Values estimated by a neural network for possibly hypothetical materials (not first-principles results).

[ML-r²SCAN] AgPd3Te [P21/m]: formation energy = -0.19 eV per atom